Surrogate-model predictions

Formula, Space group, System, Theory, Remark, Result
ceria (CeO2), Fm-3m, Sc on Ce's site next to Sc on Ce's site, surrogate hybrid DFT (HSE06), shallow levels aren't counted, transition level (2-/0) above Ev 1.19 eV
low quartz (silica), -, C-C pair (C_i–C_Si), ML-estimated hybrid DFT (HSE06), shallow levels aren't counted, donor level (0/+) above Ev 3.65 eV
anatase TiO2, I41/amd, Lu on Ti's site next to interstitial Be, estimated hybrid DFT (HSE06), shallow levels aren't counted, double donor level (+/2+) above Ev 0.75 eV
monoclinic zirconia, "P2_1/c, no. 14", In-Fe pair (In_Zr–Fe_Zr), estimated hybrid DFT (HSE06), shallow levels aren't counted, acceptor level (-/0) above Ev 1.12 eV
α-alumina, "R-3c, no. 167", Cu-Cu pair (Cu_i–Cu_i), ML-hybrid DFT (HSE06), shallow levels aren't counted, transition level (4+/5+) above Ev 0.22 eV
polar orthorhombic hafnium oxide, "Pca2_1, no. 29", vacancy-N pair (v_O–N_O), estimated hybrid DFT (HSE06), shallow levels aren't counted, transition level (+/3+) above Ev 1.64 eV
hexagonal La2O3, P-3m1, Hf on La's site next to Mg on La's site, ML-estimated hybrid DFT (HSE06), shallow levels aren't counted, donor level (0/+) above Ev 0.69 eV
tetragonal rutile tin dioxide, -, Sr-In pair (Sr_Sn–In_Sn), estimated hybrid DFT (HSE06), shallow levels aren't counted, double acceptor level (2-/-) above Ev 1.45 eV